# A fitted model's guesses for real and hypothetical materials (not calculations)

formula, symmetry, case, functional, remark, result
Fm-3m SrF2(110) on P63mc BeO(10-10), -, -, ML-r2SCAN+rVV10 with HSE06 band edges, -, hole barrier from SrF2 into BeO -2.02 eV
Co(0001) on BaF2(111) (fluorite structure), -, -, ML-r2SCAN+rVV10 with HSE06 band edges, -, φ_Bn 3.29 eV
NaFe3Mo2F18, P1, -, ML-r2SCAN+U, -, estimated band-gap energy 1.31 eV
amorphous Si93Al7 oxynitride with 77% N, -, -, ML-r2SCAN+rVV10, a learned potential made the glass, Young's modulus (Y) 221 GPa
SrHfO3/NaTaO3 heterostructure on SrHf0.5Ge0.5O3(001), -, -, an ML model of a dielectric-dependent hybrid with spin–orbit coupling, this method failed a lab check, hole barrier from SrHfO3 into NaTaO3 -0.19 eV
KCOF3, P21/c, -, ML-HSE06+D3, -, estimated band-gap energy 8.89 eV
AlxGa1−xSb (x = 0.75)/MgSe1−xTex (x = 0.5) heterostructure on In0.6875Al0.3125P(110), -, -, ML-HSE06 with spin–orbit coupling, this method failed a lab check, electron barrier from Al0.75Ga0.25Sb into MgSe0.5Te0.5 0.18 eV
YMg3N3, P63/mmc, S on N's site, ML-HSE06, further charges may be stable, (1−/0) charge transition level above the VBM 2.98 eV
Sc2TeSe2, C2/m, (100) surface, ML-r2SCAN+rVV10, -, E_vac − E_VBM 5.61 eV
crystalline Ti3Al on amorphous Al2O3 with 7 O/nm² between them, -, -, ML-r²SCAN, a learned potential made the glass, rigid work of separation 2.30 J m-2
Ba3Mn2O8, R-3m, "Ba and Mn on each other's sites, charge: 0", ML-r2SCAN+U, -, formation energy of a close antisite pair 7.44 eV
Pd4Ru3O14, Pmn21, -, ML-r²SCAN, -, bulk modulus K 219 GPa
Cs2UTe4, C2/c, (31-1) face, ML-r2SCAN+rVV10, -, E_vac − E_VBM 4.18 eV
PdSi (011)/TlBiS2 (10-14) stack, -, -, ML-r2SCAN+rVV10, this method failed a lab check, work per unit area to separate the interface into two free surfaces 1.11 J m-2
C8H12Br2O4, P21/c, -, ML-HSE06, -, estimated band-gap energy 5.65 eV
RhAs/GaN (000-1) stack, -, -, ML-r²SCAN, -, interface energy 1.51 J m-2